Al9 As2 La6 Si1 Zn12 in P-4m2 by ML-r²SCAN → formation energy from the elements -0.5 eV atom⁻¹
Ge8 Ni16 W1 Zr3 in P4_2/mnm by ML-r²SCAN → formation energy from the elements -0.4 eV atom⁻¹